Machine-learning estimates for known or invented materials:

Calculations on C19H25NO8 (space group P1, No. 1) with ML-DFT-r2SCAN yield a static dielectric constant κ of 3.84. Calculations on Mg2B2O5 (space group P1, No. 1) with ML-DFT-r2SCAN yield a static dielectric constant κ of 6.49. With ML-DFT-r2SCAN, we obtain for SmMoS4Cl (space group C2/m, No. 12) a static dielectric constant κ of 9.8. With ML-r2SCAN and r2SCAN+rVV10, we obtain for ordered Ti0.5Zr0.5Se0.5S2.5 (space group Pm, No. 6) a static dielectric constant κ of 12.4. With ML-r2SCAN+U and HSE06, we obtain for Ba2FeO3 (space group Cm, No. 8) a static dielectric constant κ of 18.3. Calculations on CsIn5Te8 (space group P42/mmc, No. 131) with ML-DFT-r2SCAN yield a static dielectric constant κ of 13.7. With ML-r2SCANh, we obtain for Na2SrGd2Re3O14 (space group C2/c) a static dielectric constant κ of 19.6. Calculations on NaSbTeO6 (space group Imma, No. 74) with ML-r2SCAN and HSE06 yield a static dielectric constant κ of 10.9.